crystal, space group, theory, result
cubic V3Ir, Pm-3n, ML-r²SCAN, mean linear thermal expansion at 300 K 6 ppm/K
tetragonal ScHf2InC, P4/mmm, ML-r²SCAN, mean linear thermal expansion at 300 K 7 ppm/K
cubic Nb6BiSn, Pm-3, "ML-r²SCAN, quasi-harmonic to first order", mean linear thermal expansion at 300 K by r2SCAN 8 10⁻⁶/K
tetragonal Pd8As, I4/mmm, "ML-r²SCAN, quasi-harmonic to first order", mean linear thermal expansion at 300 K by r2SCAN 13 10⁻⁶/K
Lu3Co2Ga3, Cmcm, ML-r²SCAN, mean linear thermal expansion at 300 K 13 ppm/K
ScPd9Cu2, P4/mmm, "ML-r²SCAN, quasi-harmonic to first order", mean linear thermal expansion at 300 K by r2SCAN 13 10⁻⁶/K
monoclinic Y7ZrV4N16, Pm, "ML-r²SCAN, quasi-harmonic to first order", mean linear thermal expansion at 300 K by r2SCAN 7 10⁻⁶/K
Ba9Sn2As2O18, R-3m, ML-r²SCAN, mean linear thermal expansion at 300 K 13 ppm/K
orthorhombic NaLi3B4H20N4, Pbca, ML-r²SCAN, mean linear thermal expansion at 300 K 30 ppm/K
tetragonal Sc4ZrC4, P4_2/mnm, "ML-r²SCAN, quasi-harmonic to first order", mean linear thermal expansion at 300 K by r2SCAN 7 10⁻⁶/K
cubic Gd4CoCd, F-43m, ML-r²SCAN, mean linear thermal expansion at 300 K 13 ppm/K
monoclinic Sr8In2Ge, C2/m, "ML-r²SCAN, quasi-harmonic to first order", mean linear thermal expansion at 300 K by r2SCAN 18 10⁻⁶/K
tetragonal Ba3Ta2Ag8S12, P4/n, ML-r²SCAN+rVV10, mean linear thermal expansion at 300 K 14 ppm/K
orthorhombic Ge6HfO8, Cmmm, "ML-r²SCAN, quasi-harmonic to first order", mean linear thermal expansion at 300 K by r2SCAN 9 10⁻⁶/K
RbGaBi2O6, P-1, ML-r²SCAN, mean linear thermal expansion at 300 K 9 ppm/K
tetragonal CaGa3Al, I4mm, "ML-r²SCAN, quasi-harmonic to first order", mean linear thermal expansion at 300 K by r2SCAN 17 10⁻⁶/K
SrBS2, C2/m, ML-r²SCAN+rVV10, mean linear thermal expansion at 300 K 17 ppm/K
cubic Lu4C3, I-43d, ML-r²SCAN, mean linear thermal expansion at 300 K 9 ppm/K
Ga2SiO3, C2/m, "ML-r²SCAN, quasi-harmonic to first order", mean linear thermal expansion at 300 K by r2SCAN 12 10⁻⁶/K
LaTe2O6, Cmcm, ML-r²SCAN, mean linear thermal expansion at 300 K 12 ppm/K
cubic Ca3Ge4Te4S3, Fm-3m, ML-r²SCAN, mean linear thermal expansion at 300 K 22 ppm/K
orthorhombic Ca4CoIr, Pmc2_1, "ML-r²SCAN, quasi-harmonic to first order", mean linear thermal expansion at 300 K by r2SCAN 14 10⁻⁶/K
tetragonal AcC2, I4/mmm, "ML-r²SCAN, quasi-harmonic to first order", mean linear thermal expansion at 300 K by r2SCAN 10 10⁻⁶/K
orthorhombic Nb3Ga2AsO12, Pbcn, "ML-r²SCAN, quasi-harmonic to first order", mean linear thermal expansion at 300 K by r2SCAN 6 10⁻⁶/K